Estimated by a model fitted to DFT

the YI₃(0001)/rhombohedral MoS₂(0001) interface was studied in estimated r2SCAN+rVV10, where its ideal work of separation (W_sep) equals 0.2 J/m^2.
Within estimated r2SCAN+rVV10, the Cr(110)/Ba₃TiS₅(001) interface (remark: this method failed a lab check: work of separation) is found to have an ideal work of separation (W_sep) of 1.2 J/m^2.
Within estimated r2SCAN+rVV10, P2/c MgWO4(110) on P42/mnm CoF2(110) is found to have an ideal work of separation (W_sep) of 1 J/m^2.
Within estimated r2SCAN+rVV10, the VB(010)/Mo(110) interface is found to have an ideal work of separation (W_sep) of 6.1 J/m^2.